Output of a DFT surrogate for known or invented materials.

ML-DFT (r2SCAN) predicts that tetragonal Rh4ScZn3 (space group P4/mmm) has a Pugh's ratio B/G of 2.3.